Approximate values from a learned model for real and hypothetical materials (not simulated directly)

amorphous P80Al10Bi6Si4 oxide
functional: ML-r²SCAN with HSE06's shift
remark: a learned potential made the glass; this method failed a lab check
predicted E<sub>Tauc</sub>: 6.2 eV

RbDyO2 (R-3m), Dy on Rb's site
functional: ML-HSE06
remark: further charges may be stable; 4f levels left out
(+/0) CTL above the VBM: 4.7 eV

K3BTe3 (P63/m), (0001) surface
functional: ML-r2SCAN
ionization energy: 4.4 eV

Pd (100) deposited on HfH<sub>2</sub> (101)
functional: ML-r²SCAN+rVV10
remark: this method failed a lab check
work of interfacial separation: 4.1 J/m2

HfRh<sub>3</sub>/AlSb (001) Schottky junction
functional: ML-r²SCAN with HSE06 band edges
remark: this method failed a lab check
barrier height Φ<sub>Bn</sub>: 1.0 eV

ZrN (100)/single-layer h-BN junction
functional: ML-r²SCAN+rVV10
work of adhesion W<sub>adh</sub> for rigid separation: 0.5 J/m2

Sc3IrGe5 (P-62m)
functional: ML-r2SCAN
formation energy per atom: -0.7 eV/atom

orthorhombic La<sub>2</sub>Ti<sub>2</sub>O<sub>7</sub> (Cmc2<sub>1</sub>, No. 36), (100) face, from the bulk band edges
functional: ML-HSE06
ionization energy: 6.2 eV

Si<sub>9</sub>Ni<sub>12</sub>Ge<sub>3</sub>Ir<sub>4</sub>Pt<sub>36</sub> (P-3m1, No. 164)
functional: ML-r2SCAN
Drude plasma energy ħΩ_p: 3.0 eV

Ga<sub>0.5625</sub>Al<sub>0.4375</sub>As/Al<sub>0.1875</sub>Ga<sub>0.8125</sub>As<sub>0.375</sub>P<sub>0.625</sub> heterojunction, strained to GaAs (001)
functional: ML-HSE06+SOC
remark: this method failed a lab check
electron barrier from Al<sub>0.4375</sub>Ga<sub>0.5625</sub>As into Al<sub>0.1875</sub>Ga<sub>0.8125</sub>As<sub>0.375</sub>P<sub>0.625</sub>: -0.2 eV

skinnerite (Cu<sub>3</sub>SbS<sub>3</sub>), substitutional Co on the Cu site, Δμ at the growth limit of lowest defect ΔH<sub>f</sub>
functional: ML-r²SCAN+rVV10 with HSE06 band edges
remark: further charges may be stable
formation energy with the Fermi level at midgap: 0.9 eV

Rb3AgHg2Br8 (P-3m1)
functional: ML-r²SCAN+rVV10
conduction-band effective mass: 0.4 m₀

Zn<sub>3</sub>SnGe<sub>2</sub>S<sub>9</sub> (Pc, No. 7)
functional: ML-HSE06
predicted VBM–CBM gap: 2.9 eV

film of Co (0001) on LaOBr (001)
functional: ML-r²SCAN+rVV10 with HSE06 band edges
barrier height Φ<sub>Bn</sub>: 1.4 eV

PbPuF<sub>6</sub> (Cmme, No. 67), (110) face
functional: ML-r2SCAN
E<sub>surf</sub>: 0.3 J/m2

amorphous Sr72Na28 oxide
functional: ML-r²SCAN with HSE06's shift
remark: a learned potential made the glass; this method failed a lab check
predicted E<sub>Tauc</sub>: 3.4 eV

CaMoTaO<sub>6</sub> (C2/c, No. 15)
functional: ML-r²SCAN+U and HSE06
high-frequency relative permittivity: 4.3

Li<sub>3</sub>Ti<sub>4</sub>PdNi<sub>3</sub>In<sub>3</sub>Sn (P1, No. 1)
functional: ML-HSE06
predicted VBM–CBM gap: 0.8 eV

film of Pt (100) on Pb<sub>2</sub>OClF (010)
functional: ML-r²SCAN+rVV10 with HSE06 band edges
remark: this method failed a lab check
barrier height Φ<sub>Bn</sub>: 1.4 eV

Ti2Ga3Cu2 (C2/m)
functional: ML-r2SCAN
K<sub>0</sub>: 131 GPa

Sn (101)/single-layer MoSSe (S side down) junction
functional: ML-r²SCAN+rVV10
work of adhesion W<sub>adh</sub> for rigid separation: 0.4 J/m2

CrP2O6 (C2/c)
functional: ML-r²SCAN+U
K<sub>0</sub>: 62 GPa

Y2ZnCr3 (Fmmm)
functional: ML-r2SCAN
shear modulus μ: 35 GPa

RbCuUS<sub>3</sub> (Cmcm, No. 63)
functional: ML-r²SCAN+rVV10
effective mass of a hole (m*<sub>h</sub>): 6 m₀